# Predictions of a model fitted to DFT for possibly hypothetical materials (not first-principles results)

When Mn4 O8 Sr1 (R-3m) is calculated with ML-r²SCAN+U, the formation energy per atom is -2.15 eV atom⁻¹.
When a-SiO2-MgO-La2O3-TiO2 (33.2 mol% MgO, 4.1 mol% TiO2 and 3.6 mol% La2O3, balance SiO2) is calculated with ML-r2SCAN (remark: a learned potential made the glass), the formation energy is -3.00 eV atom⁻¹.
When a P vacancy (V_{P}) in Ge4 P4 Ru1 (P1) is calculated with ML-HSE06 (remark: further charges may be stable), the E(+/0) - E_VBM is 0.64 eV.
When Ba2 O8 P2 Sr1 (P-3) is calculated with ML-r2SCAN, the formation energy per atom is -3.12 eV atom⁻¹.
We ran ML-r²SCAN with HSE06 band edges on Zn vacancy in Cs2ZnSiS4 (Fddd) (in the growth that favours it most) (remark: further charges may be stable) and found that its formation energy with the Fermi level at midgap is 0.59 eV.
When the Al8 C8 La3(0001) surface (P-3m1) is calculated with ML-r2SCAN, the E_surf is 1.10 J/m^2.
We ran ML-HSE06 on Ca2MnGa2Ge4BO16 (P-1) and found that its estimated VBM–CBM gap is 3.16 eV.
We ran ML-G0W0 with spin-orbit coupling on Ba1 H2 O1 (Pnma) and found that its estimated VBM–CBM gap is 5.96 eV.
When the Ca1 Hf1 Hg1 Sr1(100) surface (P4/nmm) is calculated with ML-r2SCAN, the E_surf is 0.70 J/m^2.
When the InxAl1−xAs (x = 0.5625)/In0.125Ga0.875As0.125Sb0.875 heterojunction on a (001) InAs0.375P0.625 substrate is calculated with ML-HSE06 with spin–orbit coupling (remark: this method failed a lab check), the valence band offset of In0.5625Al0.4375As with respect to In0.125Ga0.875As0.125Sb0.875 is -0.94 eV.
We ran ML-r2SCAN on PtIn2 (Fm-3m) and found that its average linear thermal expansion coefficient at room temperature is 12.0 ppm/°C.
When LaCuSe2 (Pnnm) is calculated with ML-r²SCAN+rVV10, the effective mass of holes is 0.88 m₀.
We ran ML-r²SCAN with HSE06 band edges on a Ga atom occupying a Si lattice site (Ga_{Si}) in pectolite (NaCa2Si3O8(OH)) (remark: further charges may be stable) and found that its E(0/-) - E_VBM is 1.73 eV.
When Bi(SO3)Cl (P212121) is calculated with ML-r2SCAN (remark: without LO-TO splitting), the highest-frequency Γ mode without LO–TO splitting is 1058 cm-1.
We ran ML-r²SCAN+rVV10 with HSE06 band edges on monolayer SnO on CoSi2(111) (remark: this method failed a lab check) and found that its φ_Bn is 1.58 eV.
We ran ML-HSE06 on a K atom occupying a Ba lattice site (K_{Ba}) in gurimite (barium orthovanadate) (remark: further charges may be stable) and found that its E(0/-) - E_VBM is 0.68 eV.